All values below are estimates from a machine-learned model of what the named method would give, not calculations or measurements. Some random noise has been added.

Entry for the carbon–niobium complex (CAs–NbIn) in CuAu-I ordered InGaAs2 (P-4m2, ordered arrangement of the alloy atoms): ML-HSE binding energy of the complex (neutral defects, > 0 is attractive) = 1.2 eV.
The ML-HSE data give the pairing energy (neutral defects, > 0 is attractive) for the selenium-silver pair (Se_O–Ag_Al) in alpha-Al2O3 as 1.4 eV.
The ML-HSE binding energy of the complex (neutral pair from neutral constituents, energy released on pairing) for Ba on Sn's site next to Sb on Sn's site in rutile SnO2 (P42/mnm) is about 3.33 eV.
Using ML-HSE, we find that the binding energy E_b for neutral pair from neutral constituents (positive means attraction) for the Cl_F–Pd_Ca pair in cubic CaF2 is 0.8 eV.
The entry for O-site Bi complexed with O-site H in fluorite ceria records the ML-HSE E_bind (isolated defects minus complex) for neutral defects as -0.2 eV.
Question: For a Bi atom occupying an O lattice site paired with Mn in an interstitial position (Bi(O)–Mnᵢ) in θ-aluminium oxide, what is the binding energy (neutral defects, positive means attraction) in ML-HSE? Answer: 3.21 eV.
